Q: What does ML-RPBE give for the (1 0 0) surface of orthorhombic Hf2Rh5Pt (Pbam)?
A: The adsorption energy of CO calculated with the RPBE functional is -2.0 eV.

Task: estimate the ML-r2SCAN result for tetragonal Ti4CrFeC4H2 (P4mm).
Answer: compression modulus 204 GPa

Q: What does ML-r2SCAN give for the amorphous HfO2/Tc3W interface (remark: a learned potential made the glass)?
A: The unrelaxed work of adhesion is 2.6 J m-2.

Q: What does ML-r2SCAN give for orthorhombic Ba3Ni6Pd2Au42 (Fmmm)?
A: The free-carrier plasma frequency is 3.7 eV.

Task: estimate the ML-r²SCAN+rVV10 with HSE06 band edges result for Pmmn CrSBr (001) on Fm-3m YN (100).
Answer: hole barrier from CrSBr into YN -1.2 eV

Task: estimate the ML-r2SCAN result for the (3 1 1) surface of orthorhombic Ra2CaF6 (Cmce) (from the bulk band edges).
Answer: VBM depth below vacuum 7.7 eV

Q: What does ML-r2SCAN give for Nb3Pb on amorphous SiO2 (remark: a learned potential made the glass)?
A: The unrelaxed work of adhesion is 0.4 J m-2.

Q: What does ML-r2SCAN give for cubic RbBa7Sn4Bi4O24 (P-43m)?
A: The shear modulus is 84 GPa.

Task: estimate the ML-r²SCAN+rVV10 with HSE06 band edges result for I-42d CuGaTe2(110) on F-43m InP(111)A, fit 2.
Answer: hole barrier from CuGaTe2 into InP 0.6 eV

Q: What does ML-r2SCAN give for the (10-14) surface of MgZn2IrO6 (R3)?
A: The VBM depth below vacuum is 6.2 eV.

Q: What does ML-r²SCAN+rVV10 give for tetragonal LaBi4Ni2O4 (I4/mmm)?
A: The shear modulus is 24 GPa.

Q: What does ML-r²SCAN+rVV10 give for melt-quenched amorphous Sn0.72Te0.21Ta0.07O2.04 (remark: a learned potential made the glass)?
A: The elastic modulus is 101 GPa.

Task: estimate the ML-r²SCAN+rVV10 result for P4/mmm MnPd (110) grown on I4/m Nb5Se4 (110) (remark: this method failed a lab check).
Answer: work per unit area to separate the interface into two free surfaces 1.7 J m-2

Task: estimate the ML-r²SCAN+rVV10 result for P-43m Cu3NbS4 (110) grown on Fm-3m GeTe (110) (remark: this method failed a lab check).
Answer: work per unit area to separate the interface into two free surfaces 0.6 J m-2

Task: estimate the ML-r²SCAN+rVV10 result for melt-quenched amorphous C0.51Ta0.27N0.22 (ρ = 2.338 g/cm³) (remark: a learned potential made the glass).
Answer: elastic modulus 210 GPa

Q: What does ML-r2SCAN give for the neutral C vacancy in monoclinic RbSb(CO3)2 (C2/c) (under carbon-rich conditions)?
A: The energy of formation is 5.4 eV.

Q: What does an ML model of a dielectric-dependent hybrid + SOC give for the β-Ga1.25Al0.75O3/β-Al0.5In0.25Ga1.25O3 interface (substrate: β-Ga2O3(−201)) (remark: this method failed a lab check)?
A: The electron barrier from β-Al0.75Ga1.25O3 into β-Al0.5In0.25Ga1.25O3 is -0.3 eV.

Q: What does ML-r²SCAN+U+rVV10 give for Cr(PH3)3Br3 (P-1)?
A: The mh* is 5 mₑ.

Task: estimate the ML-r2SCAN result for tetragonal LaNiBZn (P4/nmm).
Answer: compression modulus 85 GPa

Task: estimate the ML-HSE06 + SOC result for the GaAs/In0.25Al0.6875Ga0.0625As0.875P0.125 interface (substrate: InAs(001)) (remark: this method failed a lab check).
Answer: hole barrier from GaAs into In0.25Al0.6875Ga0.0625As0.875P0.125 0.5 eV

Task: estimate the ML-r2SCAN result for orthorhombic Sr6PtZn2 (Fmmm).
Answer: ρ(300 K) 34 μΩ cm

Q: What does ML-r2SCAN give for ErBi on Si(111), with segregated Hf?
A: The interfacial energy σ is 0.4 J m-2.

Task: estimate the ML-r²SCAN+rVV10 with HSE06 band edges result for TiS3 monolayer in contact with MoSi2 (110) (remark: this method failed a lab check).
Answer: barrier height ΦBn 0.2 eV

Task: estimate the ML-r2SCAN result for the Ca–S exchange defect in orthorhombic CaLaAgS3 (Cmcm) (charge: 0).
Answer: energy cost of swapping two nearby atoms 6.1 eV